# Machine-learning estimates (not first-principles results)

amorphous Sn-Zn-Ge-O (cation ratio Sn:Zn:Ge = 82:10:8) was studied in ML-r2SCAN with HSE06's shift (remark: a learned potential made the glass; this method failed a lab check), where its estimated Tauc gap equals 2.2 eV.